According to ML-r2SCAN+rVV10, a Li3Zn2CdIn3Se3O6(01-1) slab (P-1, triclinic) has an ionization potential of 5.7 eV.

At the ML model of the study of adsorption in HSE06 (starting from r2SCAN's structures) level, the (31-1) surface of Sc5C2 (C2/m) shows an adsorption energy of O by HSE06 of -3.8 eV.

At the ML-r2SCAN meta-GGA level, the amorphous SiO2/HfO2 interface modified by an oxide layer of 75 at.% W and 25 at.% Nb on a cation basis (remark: a learned potential made the glass; this method failed a lab check; the HfO2 is largely crystalline) shows a threshold shift of -0.20 V.

At the ML-r2SCAN+U+rVV10 level, Pt(N2H5)2(SO4)2 (P-1, triclinic) shows a predicted band gap of 3.2 eV.

At the ML-r2SCAN+rVV10 level, amorphous Zn63Al21Si16 oxide (remark: a learned potential made the glass) shows a formation energy of -2.2 eV/atom.

At the ML-r2SCAN+rVV10 level, ZrSnSe3 (Pnma, orthorhombic) shows a formation energy of -1.1 eV/atom.

At the ML-r2SCAN meta-GGA level, melt-quenched amorphous Si0.57Hf0.43O2 (remark: a learned potential made the glass) shows a static dielectric constant of 8.

According to ML-r2SCAN+rVV10, a MgCdTeSe(11-20) slab (R3m, rhombohedral) has a surface energy of 0.4 J/m2.